Approximate values: calculated results with some random noise added.

Modelling Fe migration by the interstitial mechanism in SiC (P63mc, 4H, charge +2) (remark: At the highest saddle the closed shell isn't the lowest electronic state; If the spin changes on the way, to 4 unpaired electrons, the barrier in r2SCAN could be as low as 2.48 eV; If the spin changes on the way, to 4 unpaired electrons, the barrier in HSE06 could be as low as 2.27 eV; If the spin changes on the way, to 2 unpaired electrons, the barrier in r2SCAN in the smaller cell could be as low as 2.63 eV) with approximate DFT (r2SCAN), one finds that the 3D migration energy E<sub>m</sub> (upper bound) is about 3.2 eV.
The entry for migration of the F interstitial in Ga<sub>2</sub>O<sub>3</sub> (C2/m, β-phase, 1+ charge state) (remark: The lowest form's or the saddle's largest moves, in the smaller cell and then in HSE06, add up to over 0.8 Å, so HSE06's value is less sure; At the highest saddle the closed shell isn't the lowest electronic state) records the approximate DFT (r2SCAN) 3D migration energy E<sub>m</sub> (upper bound) as about 2.59 eV.
For migration of the Mg interstitial in BeO (P6<sub>3</sub>mc, wurtzite, 2+ charge state) (remark: In r2SCAN a form with the displaced host atom further from the guest, or the host further rearranged, lies up to 0.2 eV below the lowest compact form), the 3D migration energy E<sub>m</sub> (upper bound) expected from approximate DFT (r2SCAN) is about 1.51 eV.
Note on H migration by the interstitial mechanism in ZrO2 (P21/c, monoclinic, charge +1): 3D migration energy E<sub>m</sub> (upper bound) with approximate DFT (r2SCAN) is 1.9 eV.
Checked the approximate DFT (r2SCAN) 3D migration energy E<sub>m</sub> (upper bound) for Ti migration by the interstitial mechanism in InGaZnO4 (P2/m, ordered crystalline, charge +4) (remark: In r2SCAN a form with the displaced host atom further from the guest, or the host further rearranged, lies up to 0.9 eV below the lowest compact form) and got 2.18 eV.
The short answer is that the approximate DFT (r2SCAN) (1 0 0) in-plane migration barrier (upper bound) for migration of the Y<sub>Al</sub>–V<sub>Al</sub> pair in Al<sub>2</sub>O<sub>3</sub> (C2/m, θ-phase, 3- charge state) is about 3.08 eV.
What does approximate DFT (r2SCAN) give for the 3D migration energy E<sub>m</sub> (upper bound) of migration of the B interstitial in ordered Hf<sub>0.5</sub>Zr<sub>0.5</sub>O<sub>2</sub> (Pc, ordered ferroelectric, 1- charge state)? 3.00 eV.
The (0 0 1) in-plane migration barrier (upper bound) that approximate DFT (r2SCAN) assigns to W migration by the interstitial mechanism in InGaZnO4 (P2/m, ordered crystalline, charge +4) (remark: In r2SCAN a form with the displaced host atom further from the guest, or the host further rearranged, lies up to 0.8 eV below the lowest compact form) is about 1.98 eV.
Method: approximate DFT (r2SCAN); property: (0 1 0) in-plane migration barrier (upper bound); structure: migration of the Ge interstitial in ordered Hf<sub>0.5</sub>Zr<sub>0.5</sub>O<sub>2</sub> (Pc, ordered ferroelectric, neutral charge state); value: about 1.7 eV.
[approximate DFT (r2SCAN)] The 3D migration energy E<sub>m</sub> (upper bound) for migration of the Sn interstitial in La<sub>2</sub>O<sub>3</sub> (P-3m1, hexagonal, 4+ charge state) is 2.9 eV.
Here the 3D migration energy E<sub>m</sub> (upper bound) for migration of the Te<sub>As</sub>–V<sub>As</sub> pair in ordered In<sub>0.5</sub>Ga<sub>0.5</sub>As (P-4m2, ordered zinc-blende, 2+ charge state) (remark: The guest and the vacancy have formal charges of one sign, so they may repel, and be kept together only by the definition; In r2SCAN, at the highest saddle, a mostly filled level lies 0.22 eV above the host's conduction edge, so with that method's gap the defect may not hold this charge there) is given by approximate DFT (r2SCAN) as about 2.8 eV.
Within approximate DFT (r2SCAN), the 3D migration energy E<sub>m</sub> (upper bound) for migration of the In interstitial in AlN (P6<sub>3</sub>mc, wurtzite, 3+ charge state) (remark: r2SCAN's barrier changed by +0.38 eV from the smaller supercell to the larger, so it may not be converged in the cell's size; In r2SCAN a form with the displaced host atom further from the guest, or the host further rearranged, lies up to 0.3 eV below the lowest compact form) comes to 1.92 eV.
For migration of the N<sub>O</sub>–V<sub>O</sub> pair in HfO<sub>2</sub> (P2<sub>1</sub>/c, monoclinic, 1+ charge state), approximate DFT (r2SCAN) gives the 3D migration energy E<sub>m</sub> (upper bound) as about 2.07 eV.
